A machine-learned model estimated all of the following values to approximate the stated functional; they are not calculations or measurements. Some random noise has been added.

Property: interfacial work of separation (both surfaces relaxed, impurity retained by the one that binds it more strongly); system: the interface between Ir (001) and ZrO2-terminated BaZrO3 (001) containing 7.1e14 atoms/cm² of O (remark: not checked against measurements); ML-DFT (r2SCAN) value: 0.57 J m⁻².
In ML-hybrid DFT (HSE06), the interstitial-to-cluster binding energy associated with one Cu atom in an interstitial position held at a cluster of two B substituted next to a vacancy in elemental silicon-I (remark: all defects neutral) is 3.3 eV.
If you need the segregation energy (final minus initial energy as the dopant leaves the semiconductor interior for the best interface site) for an interface between Mo3Ga (relaxed from COD 4003990) and Si (111) containing an interstitial Ru atom (remark: an idealized interface), ML-DFT (r2SCAN) gives about -2.2 eV.
Using ML-hybrid DFT (HSE06), we find that the sequential binding energy (energy with which the preformed neutral cluster holds one further neutral interstitial) for diamond cubic Si (Fd-3m) containing an interstitial Pd atom attached to the In3V cluster is 1.7 eV.
For a Cl interstitial complexed with substitutional Cr in Si-I, the ML-hybrid DFT (HSE06) pair binding energy for neutral defects (positive if bound) is about 2.1 eV.
For a ruthenium–lithium defect pair (Ru_Ti–Li_i) in antiferrodistortive SrTiO3, the association energy for neutral defects (positive = bound) expected from ML-hybrid DFT (HSE06) is 2.6 eV.
ML-DFT (r2SCAN) | the Ti interstitial at the plane of contact between amorphous Al2O3 and Si (001) (remark: an idealized interface; a learned potential made the glass) | best-site segregation energy | -0.72 eV
The binding energy (positive = bound) for neutral pair from neutral constituents obtained with ML-hybrid DFT (HSE06) for a Li–S defect pair (Li_{i}–S_{i}) in diamond-cubic Ge (Fd-3m) is 0.6 eV.
Using ML-DFT (r2SCAN), we find that the segregation energy (minimum dopant energy over interface sites minus its energy within the semiconductor) for an extra Zn atom between lattice sites at the interface that Si (110) forms with YRh5 (remark: an idealized interface) is about -3.1 eV.
Note that the ML-hybrid DFT (HSE06) trapping energy (energy released when the neutral cluster binds one more neutral interstitial) for an extra Hf atom between lattice sites added to the dopant-decorated vacancy Al2V in Ge is 2.0 eV.
For Cd on the W sublattice in the first coordination shell of substitutional Zn on the W site in ML WS2, ML-hybrid DFT (HSE06) gives the pairing energy (isolated neutral defects minus neutral pair, positive if bound) as 1.00 eV.
For a vacancy with one In and two Sb on neighbouring lattice sites in diamond cubic Si (Fd-3m), the ML-hybrid DFT (HSE06) total binding energy (neutral cluster relative to all its separate neutral parts, positive if bound) is 4.87 eV.
For a layer of Ag (111) on a substrate of Ni2B (112) with B impurities at 4.2e14 cm⁻² sandwiched between them (remark: this method has passed no lab check, and failed one on pairs that react), the ML-r2SCAN+rVV10 film-substrate work of separation (including relaxation, with the impurity remaining on the surface where it is more stable) is 2.64 J m⁻².
We consider a Bi–N defect pair (Bi_Si–N_i) in zincblende Si0.5Ge0.5 (an ordered alloy), for which the ML-hybrid DFT (HSE06) binding energy (positive if they attract) (between neutral defects) is 0.8 eV.
With ML-DFT (r2SCAN), the segregation energy (dopant energy at the best interface site minus that inside the semiconductor) for the As-on-Si substitution at the interface between Ni2B and Si (111) (remark: an idealized interface) is -0.71 eV.
